Estimated by a model fitted to DFT

When rhombohedral Bi(01-15) grown on orthorhombic YF3(101) is calculated with ML-r2SCAN+rVV10 (remark: this method failed a lab check: work of separation), the separation work is 0.23 J/m2.

We ran ML-r2SCAN+rVV10 on cubic PrB6(111) grown on hexagonal Zr(0001) and found that its separation work is 3.44 J/m2.

When cubic NiAl(111) grown on CaCu5-type ThIr5(0001) is calculated with ML-r2SCAN+rVV10, the separation work is 5 J/m2.

We ran ML-r2SCAN+rVV10 on cubic ZnTe(110) grown on hexagonal Sc2O2S(0001) and found that its separation work is 0.22 J/m2.

When hexagonal VB2(10-12) grown on body-centered cubic K(100) is calculated with ML-r2SCAN+rVV10, the separation work is 1.28 J/m2.

When hexagonal PtSb(10-10) grown on trigonal La2O2S(0001) is calculated with ML-r2SCAN+rVV10 (remark: this method failed a lab check: work of separation), the separation work is 0.45 J/m2.

When NaCl-type TbAs(100) grown on monoclinic Ba2ZnO3(001) is calculated with ML-r2SCAN+rVV10 (remark: this method failed a lab check: work of separation), the separation work is 0.97 J/m2.

We ran ML-r2SCAN+rVV10 on 3C-Ag(100) grown on tetragonal Hf3Si2(110) and found that its separation work is 3.15 J/m2.

When cubic ZrB12(111) grown on rhombohedral MgB9N(0001) is calculated with ML-r2SCAN+rVV10 (remark: this method failed a lab check: work of separation), the separation work is 5.61 J/m2.

We ran ML-r2SCAN+rVV10 on orthorhombic PtSi(100) grown on orthorhombic CoGe2(110) and found that its separation work is 3.28 J/m2.

We ran ML-r2SCAN+rVV10 on orthorhombic HfSi2(010) grown on tetragonal Zr3GeO8(001) (remark: this method failed a lab check: work of separation) and found that its separation work is 3.3 J/m2.

When scheelite-type CaZnF4(112) grown on cubic GeTe(111) is calculated with ML-r2SCAN+rVV10, the separation work is 0.4 J/m2.

When R-3 MgPdF6(01-12) on Pna21 CdP2(010) is calculated with ML-r2SCAN+rVV10, the separation work is 1.53 J/m2.

When hexagonal Hf(10-10) grown on cubic Si(111) is calculated with ML-r2SCAN+rVV10 (remark: this method failed a lab check: work of separation), the separation work is 3.66 J/m2.

We ran ML-r2SCAN+rVV10 on P63/mmc PtSn(10-10) on P63mc MoN(11-20) and found that its separation work is 2.1 J/m2.

We ran ML-r2SCAN+rVV10 on hexagonal SrAgP(10-14) grown on orthorhombic ZnAs(001) and found that its separation work is 0.8 J/m2.

When rhombohedral PdCoO2(0001) grown on trigonal BaZnO2(0001) is calculated with ML-r2SCAN+rVV10 (remark: this method failed a lab check: work of separation), the separation work is 1.27 J/m2.

When cubic RhSi(100) grown on rhombohedral PdCoO2(01-12) is calculated with ML-r2SCAN+rVV10, the separation work is 2.01 J/m2.

We ran ML-r2SCAN+rVV10 on I4/mcm W5Si3(100) on Fm-3m PbS(100) (remark: this method failed a lab check: work of separation) and found that its separation work is 1.48 J/m2.

We ran ML-r2SCAN+rVV10 on Cmcm ZrGe2(010) on P63/mmc Mg(0001) and found that its separation work is 2.15 J/m2.

We ran ML-r2SCAN+rVV10 on the interface between Tl(0001) and cubic perovskite-type KTaO3(110) (remark: this method failed a lab check: a work of adhesion's change between two substrates) and found that its ideal work of separation (W_sep) is 0.56 J/m2.

When La(111) on SrF2(110) (fluorite structure) is calculated with ML-r2SCAN+rVV10 (remark: this method failed a lab check: a work of adhesion's change between two substrates), the ideal work of separation (W_sep) is 0.9 J/m2.

When the interface between Ni(001) and rock salt-type NbC(110) is calculated with ML-r2SCAN+rVV10 (remark: this method has passed no lab check, and failed one on pairs that react), the ideal work of separation (W_sep) is 4.49 J/m2.

We ran ML-r2SCAN+rVV10 on chalcopyrite AgAlTe2(101) grown on cubic Na2S(110) and found that its separation work is 0.56 J/m2.

We ran ML-r2SCAN+rVV10 on tetragonal Ti3Ge(101) grown on loellingite FeAs2(010) (remark: this method failed a lab check: work of separation) and found that its separation work is 3.03 J/m2.

We ran ML-r2SCAN+rVV10 on TaN(10-10) [P-6m2] grown on anti-K2NiF4-type Ca4P2O(001) (remark: this method failed a lab check: work of separation) and found that its separation work is 1.43 J/m2.

When cubic Laves phase YRh2(111) grown on hexagonal Ti(10-10) is calculated with ML-r2SCAN+rVV10, the separation work is 4.55 J/m2.

When monoclinic Cu6Sn5(100) grown on α-GaF3(10-14) is calculated with ML-r2SCAN+rVV10 (remark: this method failed a lab check: work of separation), the separation work is 0.65 J/m2.

When monoclinic CuAl(001) grown on cubic V3Ge(110) is calculated with ML-r2SCAN+rVV10, the separation work is 4.33 J/m2.

We ran ML-r2SCAN+rVV10 on tetragonal Ni3P(100) grown on orthorhombic RbO(001) (remark: this method failed a lab check: work of separation) and found that its separation work is 0.53 J/m2.

When cubic Nb3Pt(111) grown on hexagonal Pm(0001) is calculated with ML-r2SCAN+rVV10, the separation work is 3.4 J/m2.

When hexagonal Dy(10-10) grown on orthorhombic BaAg2(011) is calculated with ML-r2SCAN+rVV10, the separation work is 1.43 J/m2.